Read every value below as a machine-learned estimate of what the stated method would give, not as a calculation or measurement. Some random noise has been added.

What does ML-estimated r2SCAN give for the dopant segregation energy of Ti at an interstitial site where MoSi2 meets Ge(001) (remark: an idealized interface)? -3.0 eV.
Our ML-estimated HSE06 estimate of the defect-defect binding energy for the nearest-neighbour configuration of Ba at a site normally held by Zr and Sb at a site normally held by O in Hf0.5Zr0.5O2 in hafnia's polar orthorhombic form, with Hf and Zr in alternate (001) planes (remark: all defects neutral) is about 3.1 eV.
In the ML-estimated r2SCAN+rVV10 description of Nb(110) on Zr-ended orthorhombic perovskite-type CaZrO3(010) with P impurities at 5.5e14 cm⁻² where the two meet (remark: this method failed a lab check: a work of adhesion's change between two substrates), the relaxed interfacial work of separation is 0.9 J/m².
For the segregation energy (minimum dopant energy over interface sites minus its energy within the semiconductor) for a single Ti interstitial sitting between the Nb3Sn film and the Si(110) surface (remark: an idealized interface), the ML-estimated r2SCAN value is -2.25 eV.
Note on a layer of Ir(111) on a substrate of B-ended TiB2(0001) (aluminium diboride structure) with Mn impurities at 7.2e14 cm⁻² sandwiched between them (remark: not checked against measurements): relaxed film-substrate work of separation with ML-estimated r2SCAN is about 3.46 J/m².
According to ML-estimated HSE06, the defect-pair binding energy (all species neutral, positive for attraction) for a single Ag atom replacing Si adjacent to the Ni_i defect in SiGe, ordered as zinc blende (the real alloy is random) equals 1.4 eV.
With exchange and correlation described by ML-estimated r2SCAN, the segregation energy per atom (most stable interface position minus a position inside the semiconductor) for the Co interstitial at the interface that SiGe(110) forms with HfSi (FeB type) (remark: an idealized interface) is -2.8 eV.
For a pair of adjacent defects in HfSiO4 comprising the Zr interstitial and one Sc atom in an interstitial position (remark: all defects neutral), the pairwise binding energy at the ML-estimated HSE06 level of theory is -0.1 eV.
Our ML-estimated HSE06 estimate of the pair binding energy (energy of the isolated neutral defects minus that of the neutral pair) for monolayer MoTe2 containing a single Mo adatom and the Si-on-Te substitution as nearest neighbours is 0.2 eV.
The value we adopt for the ML-estimated r2SCAN minimum segregation energy (interface minus semiconductor interior, at the most favourable site) of As at a site normally held by Si placed at the ReSi (relaxed from COD 4124670)-on-SiGe(001) interface (remark: an idealized interface) is -0.7 eV.
The short answer is that the ML-estimated r2SCAN interface segregation energy (lowest-energy interface site minus semiconductor bulk site) for one Mg atom in place of a host Si atom located at the Si(110)/PtAl2 boundary (remark: an idealized interface) is -3.01 eV.
In this work, the interfacial work of separation for W(110)/tugarinovite-type WO2(111) with Cr at 0.94 monolayer coverage between film and substrate (remark: this method has passed no lab check, and failed one on pairs that react) at the ML-estimated r2SCAN+rVV10 level is 3.2 J/m².
Within the ML-estimated HSE06 approximation, the pair stabilization energy (energy saved by combining two neutral defects into a neutral complex) for a complex of substitutional Mn on the Ge site and vanadium at an interstitial site at nearest-neighbour separation in germanium takes the value about 3.2 eV.
Density functional theory with ML-estimated r2SCAN+rVV10 puts the relaxed film-substrate work of separation for the Ag(001)/corundum-type Al2O3(0001) junction incorporating an amount of O equivalent to 1/3 ML (remark: this method failed a lab check: a work of adhesion's change between two substrates) at about 1.6 J/m2.
